Cu2 Pd4 Pt1 (space group P-1, no. 2); ML-DFT (r2SCAN); cohesive energy 4.35 eV atom⁻¹
S2 Sc3 Te1 (space group Pnma, no. 62); ML-DFT (r2SCAN); cohesive energy 5.17 eV atom⁻¹
B1 Ni2 Zn1 (space group Pmma, no. 51); ML-DFT (r2SCAN); cohesive energy 4.45 eV atom⁻¹
Be1 Li1 Mg2 N7 Ta4 (space group R3m, no. 160); ML-DFT (r2SCAN); cohesive energy 6.24 eV atom⁻¹
Au1 Cd1 Pt1 Sc2 Y1 (space group R-3m, no. 166); ML-DFT (r2SCAN); cohesive energy 4.54 eV atom⁻¹
Al4 Cu8 Hf6 Sn2 Sr1 (space group P-4m2, no. 115); ML-DFT (r2SCAN); cohesive energy 4.71 eV atom⁻¹
CaMgGa4 (space group P-6m2); ML-DFT (r2SCAN); cohesive energy 2.86 eV atom⁻¹
B9 Ga24 Pt2 Rh1 (space group R-3m, no. 166); ML-DFT (r2SCAN); cohesive energy 4.00 eV atom⁻¹